crystal & space group & system & theory & remark & result \\
\hline
LaAl$_3$Ge & I4mm & - & ML-DFT (r2SCAN) & - & G 25.4 GPa \\
LiV$_6$Fe$_7$GeO$_{25}$ & Amm2 & - & ML-r²SCAN+U & without LO-TO splitting & maximum zone-center phonon frequency (no LO-TO splitting) 857 1/cm \\
InBAl$_2$N$_4$ & I$\bar{4}$2m & - & ML-DFT (r2SCAN) & - & G 123 GPa \\
Sr$_2$B$_2$O$_5$(001) (P2$_1$/c)/Ca$_2$SnO$_4$(010) (Pbam) & - & - & ML-r²SCAN+rVV10 & this method failed a lab check & interface separation energy 1.49 J/m² \\
Rh(111) on In2O3(110) (bixbyite structure) & - & - & ML-r²SCAN+rVV10 & this method failed a lab check & work of interfacial separation per unit area 1.92 J/m² \\
Cs2LaTa2Ag2F17 & P3 & - & ML-DFT (r2SCAN) & - & predicted E$_g$ 3.87 eV \\
Ge$_{28}$P$_{28}$Te$_{14}$Se$_{30}$ glass & - & - & ML-hybrid DFT (HSE06) & a learned potential made the glass & predicted E$_g$ excluding tail states 1.64 eV \\
amorphous Sb35Sn16S22Se27 & - & - & ML-r²SCAN+rVV10 & a learned potential made the glass & mass per unit volume 5.19 g/cm³ \\
NaCl(110) (Fm$\bar{3}$m)/Pb$_2$ZrTiO$_6$(110) (I4mm) [perovskite (100)] interface & - & - & ML-r²SCAN+rVV10 with HSE06 band edges & - & VBO (NaCl − Pb$_2$ZrTiO$_6$) -1.39 eV \\
Ti2GaC & P63/mmc & (0001) surface & an ML model of the study of adsorption in HSE06 (starting from r²SCAN+rVV10's structures) & - & HSE06 ΔE$_{ads}$(H) -1.61 eV \\
AlInAs$_2$(112) (P$\bar{4}$m2) [zincblende (110)]/SnO$_2$(110) (P4$_2$/mnm) interface & - & - & ML-r²SCAN+rVV10 with HSE06 band edges & - & VBO (AlInAs$_2$ − SnO$_2$) 2.84 eV \\
Pt(001) on Li3PO4(010) (lithiophosphate structure) & - & - & ML-r²SCAN+rVV10 with HSE06 band edges & - & Schottky barrier Φ$_n$ 4.92 eV \\
In0.5Ga0.5P/In0.25Al0.75As0.875Sb0.125 on In0.375Al0.625As(001) & - & - & ML-HSE06+SOC & this method failed a lab check & CBO (In$_{0.25}$Al$_{0.75}$As$_{0.875}$Sb$_{0.125}$ − In$_{0.5}$Ga$_{0.5}$P) 0.33 eV \\
Sr3Sc2O5Se & P4/mmm & - & ML-DFT (r2SCAN) & - & ε$_{inf}$ 4.32 \\
Hf$_3$Sr/amorphous HfO$_2$ & - & - & ML-DFT (r2SCAN) & a learned potential made the glass; this method failed a lab check & EWF 3.25 eV \\
ZrTa$_2$V$_2$N$_5$ & P$\bar{3}$ & (10$\bar{1}$4) surface plane & ML-r²SCAN+rVV10 & - & specific surface energy 2.09 J/m² \\